Neural-network predictions for real and hypothetical materials

| compound | space group | theory | ε″ (interband, 1.25 eV) |
|---|---|---|---|
| Ta$_{2}$LaGe$_{2}$ | I4/mmm, tetragonal | ML-r2SCAN meta-GGA | 18.1 |